Estimated by a model fitted to DFT

[estimated HSE06] wurtzite GaN in P63mc, complex of substitutional Ta on the Ga sublattice and a N vacancy (remark: shallow levels aren't counted): +3/+2 level, VBM-referenced = 1.43 eV
[ML-DFT-HSE06] o-HfO2 in Pca21, vanadium interstitial defect neighboring a lanthanum atom occupying a hafnium lattice site (remark: shallow levels aren't counted): E(2+/+) - E_VBM = 2.73 eV
[ML-estimated HSE06] 4H-SiC, nearest-neighbor pair of platinum at a silicon site and magnesium on the carbon site (remark: shallow levels aren't counted): transition level above valence band (+1/0) = 0.89 eV
[surrogate HSE06] monoclinic ZrO2, iron on the zirconium site paired with indium on the zirconium site (remark: shallow levels aren't counted): transition level above valence band (-2/-3) = 3.55 eV
[surrogate HSE06] rutile GeO2 in P42/mnm, single Ni interstitial next to one B atom in place of a host Ge atom (remark: shallow levels aren't counted): energy of the 0/-1 transition above the valence band top = 3.52 eV
[ML-HSE06] wurtzite AlN in P63mc, B substituting for Al as a nearest neighbour of Sn on the Al sublattice (remark: shallow levels aren't counted): +1/-1 level relative to the VBM = 4.27 eV
[ML-estimated HSE06] monoclinic Ga2O3, Mo on Ga's site next to interstitial Ga (remark: shallow levels aren't counted): E(+4/+3) − E_VBM = 1.75 eV
[estimated HSE06] Hf0.5Zr0.5O2 in hafnia's polar orthorhombic form, with Hf and Zr in alternate (001) planes, Ge substituting for Hf paired with an O interstitial (remark: shallow levels aren't counted): thermodynamic -2/-4 level above the valence band = 4.38 eV
[ML-predicted HSE06] diamond cubic Si in No. 227, interstitial vanadium next to a substitutional sulfur dopant (remark: shallow levels aren't counted): (1+/0) level relative to the valence band maximum = 0.92 eV
[ML-estimated HSE06] α-Al2O3, interstitial Cu atom and the S-on-O substitution on neighbouring sites (remark: shallow levels aren't counted): +4/+3 level, VBM-referenced = 0.62 eV